Estimated by a model fitted to DFT

Crystal	Theory	Remark	Ideal work of separation [J/m2]
MgAg (110) grown on Pd₄S (110)	surrogate r2SCAN+rVV10	-	3.21
CuAl (001) grown on NdS₂ (100)	surrogate r2SCAN+rVV10	this method failed a lab check: work of separation	1.42
PrHg (110) grown on TiB (001)	surrogate r2SCAN+rVV10	-	2.53
Fd-3m Ge(100) on P4/mmm K2PtCl4(111)	surrogate r2SCAN+rVV10	-	0.41
Pnma CaTiO3(010) on I-42m Cu2ZnGeS4(001)	surrogate r2SCAN+rVV10	-	0.98
SrHBr (001) grown on OsP₂ (101)	surrogate r2SCAN+rVV10	-	0.45
YH₂ (111) grown on Na₂PtO₂ (010)	surrogate r2SCAN+rVV10	this method failed a lab check: work of separation	1.07
K₂PtS₂ (001) grown on SnO₂ (100)	surrogate r2SCAN+rVV10	-	0.61
MgCu₂ (111) grown on Ta₂O₅ (100)	surrogate r2SCAN+rVV10	this method failed a lab check: work of separation	1.32
TiN(001) on Li2O(110) (antifluorite structure)	surrogate r2SCAN+rVV10	this method failed a lab check: a work of adhesion's change between two substrates	0.89
YB₂ (101̄0) grown on TmMg (110)	surrogate r2SCAN+rVV10	-	3.73
YPt₂ (110) grown on LaBr₃ (112̄0)	surrogate r2SCAN+rVV10	this method failed a lab check: work of separation	0.84
NbSe₃ (001) grown on LiOH (001)	surrogate r2SCAN+rVV10	this method failed a lab check: work of separation	0.23
YH₂ (111) grown on TiO₂ (101) (I4₁/amd)	surrogate r2SCAN+rVV10	this method failed a lab check: work of separation	1.61
C40-type NbSi₂ (0001) covered by Au (001)	surrogate r2SCAN+rVV10	this method has passed no lab check, and failed one on pairs that react	2.85
P4/nmm TaMoN(001) on I4/mcm Zr2Si(211)	surrogate r2SCAN+rVV10	-	2.46